Q: What does ML-r2SCAN give for Nb6Cs8O19 in No. 87 (at a temperature of 300 K)?
A: The isotopically pure lattice thermal conductivity is 0.5 W/(m K).

Task: estimate the ML-r2SCAN+U+rVV10 result for V2Cu5O10 in No. 2 (at a temperature of 300 K).
Answer: isotopically pure lattice thermal conductivity 2.7 W/(m K)

Q: What does ML-r2SCAN give for Zn6Si5O16 in I-43m (at 300 K)?
A: The isotopically pure lattice thermal conductivity is 9 W/(m K).

Q: What does ML-r2SCAN give for Al12SrO19 in No. 186 (at a temperature of 300 K)?
A: The isotopically pure lattice thermal conductivity is 5 W/(m K).